# Surrogate-model predictions (not first-principles results)

ML-DFT-r2SCAN predicts that BiSnTaO6 (P-31c, No. 163) has a hole eff. mass of 0.57 mₑ.

ML-r²SCAN+rVV10 gives C11H12N2O (P21, No. 4) a hole eff. mass of 8.0 mₑ.

ML-r²SCAN+rVV10 gives O20H24N2 (R-3, No. 148) a hole eff. mass of 26.2 mₑ.

ML-DFT-HSE06 predicts that ZnMn2UO6 (R3) has a hole eff. mass of 3.4 mₑ.

ML-DFT-r2SCAN gives LiLaNiSn (F-43m) a hole eff. mass of 0.45 mₑ.

ML-r²SCAN+U predicts that Mg4CdZnNiO7 (R3m, No. 160) has a hole eff. mass of 2.38 mₑ.

ML-r²SCAN+rVV10 gives CaCl2·H2O (Pnma) a hole eff. mass of 2.28 mₑ.

ML-DFT-r2SCAN predicts that CaZn2(O2)(PO4)2 (C2/c, No. 15) has a hole eff. mass of 9.0 mₑ.

ML-DFT-r2SCAN gives La3ScAl4O12 (Pcca, No. 54) a hole eff. mass of 2.58 mₑ.

ML-r²SCAN+rVV10 predicts that Sr2InGaSe5 (Cmc21, No. 36) has a hole eff. mass of 1.25 mₑ.

ML-r²SCAN+rVV10 gives YScS3 (Cmcm) a hole eff. mass of 0.61 mₑ.

ML-r²SCAN+rVV10 gives Cs2CeAg2Te4 (P-1, No. 2) a hole eff. mass of 1.24 mₑ.

ML-DFT-r2SCAN predicts that Ra3Cu3Sc4O12 (I4/mcm, No. 140) has a hole eff. mass of 4.0 mₑ.

ML-DFT-r2SCAN predicts that NaLi2AlH6 (Pm, No. 6) has a hole eff. mass of 1.17 mₑ.

ML-r²SCAN+rVV10 predicts that Rb6Sn2O3Br4 (P3m1, No. 156) has a hole eff. mass of 5.0 mₑ.

ML-r²SCAN+rVV10 predicts that Cd2Zn2SeS3 (C2, No. 5) has a hole eff. mass of 0.78 mₑ.